Estimates for ideal, clean interfaces

Crystal, Functional, Remark, Result
Pm-3m LaSn3(110) on Pnma Pd3B(001), estimated r2SCAN+rVV10, -, work per unit area to separate the interface into two free surfaces 2.3 J m⁻²
Ti2AlC(0001)/Ge(111) stack, estimated r2SCAN+rVV10, this method failed a lab check: work of separation, work per unit area to separate the interface into two free surfaces 3.4 J m⁻²
PtSi(101)/CaAgP(10-10) stack, estimated r2SCAN+rVV10, this method failed a lab check: work of separation, work per unit area to separate the interface into two free surfaces 2.1 J m⁻²
Tc(0001)/Zr9S2(001) stack, estimated r2SCAN+rVV10, -, work per unit area to separate the interface into two free surfaces 4.2 J m⁻²
SrNb4O6(001)/Pt2Si(112) stack, estimated r2SCAN+rVV10, -, work per unit area to separate the interface into two free surfaces 1.9 J m⁻²
Ag2F(01-11)/hexagonal BN(0001) stack, estimated r2SCAN+rVV10, this method failed a lab check: work of separation, work per unit area to separate the interface into two free surfaces 0.4 J m⁻²
Hf(0001) on a Nb-terminated NbB2(0001) substrate, estimated r2SCAN+rVV10, "this method has passed no lab check, and failed one on pairs that react", reversible work per unit area to separate the interface into two free surfaces 4.7 J m⁻²
CuAu3(110)/cubic GaN(110) stack, estimated r2SCAN+rVV10, this method failed a lab check: work of separation, work per unit area to separate the interface into two free surfaces 1.9 J m⁻²
P63/mmc Re(10-10) on Pnma Pt2Ge3(201), estimated r2SCAN+rVV10, -, work per unit area to separate the interface into two free surfaces 3.5 J m⁻²
Ta2B(211)/ScAl3(110) stack, estimated r2SCAN+rVV10, -, work per unit area to separate the interface into two free surfaces 3.4 J m⁻²
R-3m Y2C(0001) on P6/mmm LaCu2(10-11), estimated r2SCAN+rVV10, -, work per unit area to separate the interface into two free surfaces 1.9 J m⁻²
NbSi2(10-10)/WN(10-10) stack, estimated r2SCAN+rVV10, -, work per unit area to separate the interface into two free surfaces 2.3 J m⁻²
SrPd2(111)/TiSi2(010) [Fddd] stack, estimated r2SCAN+rVV10, -, work per unit area to separate the interface into two free surfaces 2.4 J m⁻²
Ce(111) on a Ti-terminated Ti2SnC(0001) substrate, estimated r2SCAN+rVV10, "this method has passed no lab check, and failed one on pairs that react", reversible work per unit area to separate the interface into two free surfaces 2.9 J m⁻²
Ar(110)/CrSi2(10-10) stack, estimated r2SCAN+rVV10, -, work per unit area to separate the interface into two free surfaces 0.2 J m⁻²
Sr(111) on a TaC(110) substrate, estimated r2SCAN+rVV10, "this method has passed no lab check, and failed one on pairs that react", reversible work per unit area to separate the interface into two free surfaces 2.8 J m⁻²